# Learned estimates of DFT results for materials that may not exist

[ML-DFT (r2SCAN)] Al2CuTi3C (Fd-3m, No. 227): net magnetic moment = 0.00 μB per atom
[ML-DFT (r2SCAN)] FeSr3O5 (P4/mbm, No. 127): lead of parallel spins over the best other order = -3 meV per magnetic atom